These calculated values have been blurred a little, so none is exact

wurtzite GaN, C_N-Si_Ga pair / approximate HSE06 / binding energy in the neutral charge state 3.25 eV
polar orthorhombic HfO2 [Pca21], H atom at an interstitial site beside Sc on the Hf site / approximate HSE06 / binding energy (positive if they attract) (Sc_Hf(-1) + H_i(-1) → Sc_Hf–H_i(-2)) -0.62 eV
alpha-Al2O3 [R-3c], La substituting for Al and substitutional Cl on the O site side by side / approximate HSE06 / complex binding energy with E_F at the valence band's top 0.2 eV
4H-SiC, C_Si substitutional defect paired with a single C atom replacing Si at nearest-neighbour distance / approximate HSE06 / binding energy (positive if they attract) (C_Si(0) + C_Si(0) → C_Si–C_Si(0)) 0.4 eV
HfZrO4 [Pc], interstitial H next to a single Sc atom replacing Hf, an ordered alloy / approximate HSE06 / energy released by the reaction Sc_Hf(-1) + H_i(-1) → Sc_Hf–H_i(-2) -0.14 eV
wurtzite ZnO, nearest-neighbour configuration of one N atom in place of a host O atom and the Cl_O substitutional defect / approximate HSE06 / binding energy for E_F pinned at the conduction band's bottom 0.54 eV
β-Ga2O3 [C2/m], Si_Ga-Sn_Ga pair / approximate HSE06 / binding energy (positive if they attract) (Fermi level at mid-gap) 0.15 eV
monoclinic ZrO2, Ge_Zr substitutional defect adjacent to one O atom in an interstitial position / approximate HSE06 / binding energy (positive if they attract) (Ge_Zr(0) + O_i(-2) → Ge_Zr–O_i(-2)) 0.27 eV